Compound & Functional & Remark & W$_{sep}$ (unrelaxed) [J/m^2] \\
\hline
WHf on amorphous HfO2 & ML-r²SCAN & a learned potential made the glass & 3.66 \\
crystalline AgPt on top of a-ZrO$_2$, with 7 interfacial O atoms per nm² & ML-r²SCAN & a learned potential made the glass & 2.36 \\